Within ML-r²SCAN+rVV10, AlAg₃S₃ (R3̄) is found to have a vibrational Helmholtz free energy at 50 K of 29.9 meV atom⁻¹. Within ML-r²SCAN, Hf₃ScIr₁₂ (P4/mmm) is found to have a bandgap calculated with spin–orbit coupling (SOC) of 0.00 eV. BeNp₂O₆ (C2/c) was studied in ML-r²SCAN, where its vibrational frequency with the highest IR intensity equals 644 1/cm. Within ML-r²SCAN, CoIrPdGa (F4̄3m) is found to have a saturation magnetic polarisation J_s of 0.496 T. Within ML-r²SCAN, ScNb₃O₉ (Pmc2₁) is found to have a DOS effective mass m_d* of the conduction band of 1.74 m0. MgMnCr₄Se₈ (F4̄3m) was studied in ML-r²SCAN and HSE06, where its maximum longitudinal piezoelectric coefficient d_33* equals 1.0 pC/N. Mn₄Fe₂Te₃Se₃ (P4̄m2) was studied in ML-r²SCAN+rVV10, where its energy of zero-point lattice vibrations equals 26.7 meV atom⁻¹. Within ML-r²SCAN, MoMnRu₆ (P6̄m2) is found to have a real relative permittivity (n² − k²) at 633 nm of 0.9. Within ML-r²SCAN, Hf3N (Cmcm) is found to have a smallest principal Drude plasma energy ħω_p of 2.53 eV. KBaCr₂Cu₂Te₆ (P1) was studied in ML-r²SCAN, where its ionic contribution to the dielectric constant equals 5.4. Within ML-r²SCAN, Y3Rh9Ga3Al2 (P-62m) is found to have a v_m of 2.98 km s⁻¹. Pd₉Zn₂Bi (P4/mmm) was studied in ML-r²SCAN, where its imaginary part of the interband dielectric function at 1.5 eV equals 35.0. Ni₂₄OsGa₇ (Pm3̄m) was studied in ML-r²SCAN, where its energy by which FM order is favored over the best competing order equals 12 meV per magnetic atom. Na3BAs2 (C2/c) was studied in ML-r²SCAN+rVV10 and r²SCAN, where its hole-polaron binding energy E_b equals 50 meV. Within ML-r²SCAN, Mg₆Al₉Zn₄S₂ (Fm3̄m) is found to have a reflectance at a wavelength of 550 nm of 71.0 %. Within ML-r²SCAN + spin-orbit coupling, Na₂Cd₂Se₂S (C2/m) is found to have a r2SCAN gap with SOC of 1.69 eV.